Neural-network predictions (not calculations):

Calculations on MoAu2B4 in No. 164 with ML-r2SCAN yield an enthalpy of formation of -0.07 eV atom⁻¹.
Calculations on PuTi4C5 in No. 166 with ML-r²SCAN, quasi-harmonic to first order yield a r2SCAN-calculated average linear thermal expansivity at room temperature of 6.9 ppm/K.
Calculations on melt-quenched amorphous Se-S-Ga-Sb (22 at.% S, 16 at.% Ga and 11 at.% Sb, balance Se) with ML-r²SCAN+D3 (remark: a learned potential made the glass) yield an estimated E_gap (excl. tail states) of 1.25 eV.
Calculations on melt-quenched amorphous SiLaAlON (18.9 at.% Si, 13.4 at.% La, 4.8 at.% Al, 58.5 at.% O and 4.4 at.% N) with ML-r2SCAN (remark: a learned potential made the glass) yield a formation energy of -3.13 eV atom⁻¹.
With ML-r²SCAN+rVV10, we obtain for K2HfGeTe4 in P2/m an electron effective mass of 0.41 mₑ.
Calculations on a ScAl3(110)/tetragonal PbTiO3(210) stack with ML-r²SCAN+rVV10 with HSE06 band edges (remark: this method failed a lab check) yield an n-type Schottky barrier of 0.36 eV.
With ML-r2SCAN, we obtain for CsClF4 in No. 71 a mh* of 8.2 mₑ.
With ML-r²SCAN with hybrid band edges, we obtain for SiGe3 with an a-Y0.6Al0.4O1.5 overlayer (remark: a learned potential made the glass; this method failed a lab check) an electron injection barrier of 2.47 eV.
With ML-r²SCAN+rVV10, we obtain for the CuZn(110)/rock salt-type SrO(110) interface (remark: this method failed a lab check) a work of separation W_sep of 1.38 J m-2.
Calculations on a (112) slab of Np20Te19Ir19 in No. 115 with an ML model of the study of adsorption in HSE06+D4 (starting from r²SCAN+rVV10's structures) yield a S* adsorption energy ΔE_ads (hybrid DFT, HSE06+D4) of -2.28 eV.
Calculations on TaPd3 on AlGaAs2(110) with ML-r2SCAN yield an interfacial energy of 0.62 J m-2.
With ML-r2SCAN, we obtain for a (110) slab of YHO in No. 216 an E_vac − E_VBM of 4.96 eV.
Calculations on Y2Te3 in P-1 with ML-HSE06 yield a high-frequency dielectric constant of 7.67.
Calculations on NbCuGe2PdS4 in No. 111 with ML-r2SCAN yield an estimated energy gap of 0.00 eV.
With ML-r²SCAN with HSE06 band edges, we obtain for RuGa deposited on InAlAs2(110) (remark: this method failed a lab check) an n-type Schottky barrier of 0.57 eV.
Calculations on SrFe(TeO3)2 in No. 14 with ML-HSE06 yield a high-frequency dielectric constant of 3.69.
Calculations on a (110) slab of BaCu3Zr2 in No. 63 with ML-RPBE yield a RPBE adsorption energy of N of -1.65 eV.
With ML-r²SCAN+rVV10, we obtain for amorphous Li34S50Te16 (remark: a learned potential made the glass) a gravimetric density of 3.50 g/cc.
Calculations on the β-AlIn0.25Ga0.75O3–β-Al0.5In0.25Ga1.25O3 heterointerface, strained to β-Al0.25Ga1.75O3 (−201) with an ML model of a dielectric-dependent hybrid + SOC (remark: this method failed a lab check) yield a band offset VBM(β-AlIn0.25Ga0.75O3) − VBM(β-Al0.5In0.25Ga1.25O3) of -0.21 eV.
With ML-r²SCAN on a learned potential's paths, we obtain for O migration by the vacancy mechanism in VB2O4 in Pbcn (charge: -2, path: the easiest) an Em of 1.24 eV.
With ML-r2SCAN, we obtain for the a-ZrO2/HfTl interface (remark: a learned potential made the glass) an ideal work of separation with unrelaxed surfaces of 2.02 J m-2.
Calculations on melt-quenched amorphous IGTO (Sn:In:Ga = 53:25:22) with ML-r²SCAN+rVV10 (remark: a learned potential made the glass) yield a gravimetric density of 6.45 g/cc.
Calculations on a (11-2) slab of MgGaF5 in No. 15 with ML-r2SCAN yield an E_vac − E_VBM of 9.42 eV.
With ML-r2SCAN, we obtain for ordered Ba1.5Ca0.5Si in No. 83 an intrinsic resistivity at 300 K of 171 μΩ·cm.
With ML-r²SCAN+rVV10, we obtain for SrSO3 in No. 62 an electron effective mass of 2.05 mₑ.
Calculations on Ni12B3P in No. 1 with ML-PBEsol + SOC yield an intrinsic resistivity at 300 K of 37.3 μΩ·cm.
Calculations on AlZr2Tc5Si2 in No. 25 with ML-r2SCAN yield a plasma frequency of 3.11 eV.
Calculations on paired Cu-on-Nb and Nb-on-Cu antisites in NbCu2 in No. 139 (charge: 0) with ML-r2SCAN yield a formation energy of a close antisite pair of 1.34 eV.
Calculations on the (111) surface of La3Bi in Pm-3m with ML-r²SCAN+rVV10 yield a surface energy per unit area of 0.86 J m-2.
Calculations on Ag substituting for Pb in Cs4PbF6 in No. 8 (at the defect's most favorable μ limit) with ML-r²SCAN+rVV10 with HSE06 band edges (remark: further charges may be stable) yield a defect formation energy with EF halfway between the VBM and CBM of -0.06 eV.
Calculations on NiPdTeO6 in C2/c with ML-r²SCAN+U yield an enthalpy of formation of -0.92 eV atom⁻¹.
Calculations on Ir(100) on a Th3N4(0001) substrate with ML-r²SCAN+rVV10 (remark: this method failed a lab check) yield a work of separation W_sep of 2.69 J m-2.